However they are worded, all statements below give machine-learned estimates of the named method's results, not calculations or measurements. Some random noise has been added.

The ML-estimated HSE06 value of the binding energy (energy released when two neutral defects form a neutral pair) for CaF2 containing one Cl atom in an interstitial position and Au substituting for Ca as nearest neighbours is about 2.8 eV.
In the case of a defect pair in rutile GeO2 with Se substituting for O next to La on the Ge sublattice, the pairing energy (isolated neutral defects minus neutral pair, positive if bound) from ML-estimated HSE06 is about 0.6 eV.
The short answer is that the ML-estimated HSE06 binding energy (energy released when two neutral defects form a neutral pair) for As on the O sublattice with Sb on the O sublattice as its nearest neighbour in Cu2O (Pn-3m) is -0.3 eV.
Density functional theory with ML-estimated HSE06 puts the neutral-pair binding energy for Ni substituting for Al in the first coordination shell of a vacancy left by a missing O atom in Al2O3 (C2/m) at about 2.2 eV.
System: vanadium substituting for Zn paired with one Hf atom in an interstitial position at nearest-neighbour distance in InGaZnO4 (P2/m) (remark: all defects neutral); functional: ML-estimated HSE06; pairwise binding energy: -0.82 eV.
[ML-estimated HSE06] The association energy (energy released on pairing, with all species neutral) for a pair of adjacent defects in θ-Al2O3 comprising the Zn_Al substitutional defect and the W_i defect is 5.8 eV.
The ML-estimated HSE06 number for the binding energy (energy released when two neutral defects form a neutral pair) of zircon, ZrSiO4 with W at an interstitial site sitting right next to As substituting for Zr is about 3.7 eV.
In the ML-estimated HSE06 description of Ca at a site normally held by B as a nearest neighbour of one Hf atom in an interstitial position in BAs (F-43m) (remark: all defects neutral), the pairwise binding energy is 2.81 eV.
We consider HfO2 (Pca21) containing a single Sr atom replacing Hf and W at an interstitial site as nearest neighbours, for which the ML-estimated HSE06 defect-pair binding energy (all species neutral, positive for attraction) is 5.77 eV.
[ML-estimated HSE06] The pair dissociation energy (energy needed to split the neutral pair into isolated neutral defects) for the V_P defect paired with a single Au interstitial at nearest-neighbour distance in InP is 2.9 eV.
We report the ML-estimated HSE06 neutral-state binding energy for Pd on the Al sublattice and the C_i defect on neighbouring sites in θ-Al2O3 as about 2.5 eV.
Method: ML-estimated HSE06; property: association energy (energy released on pairing, with all species neutral); structure: the Al-on-Cd substitution and C at an interstitial site on neighbouring sites in CdTe (F-43m); value: 1.8 eV.
In the ML-estimated HSE06 description of a defect pair in polar orthorhombic HfO2 with an extra Ti atom between lattice sites next to substitutional Re on the Hf site, the neutral-pair binding energy (positive when the pair is more stable than its separate neutral parts) is 5.8 eV.
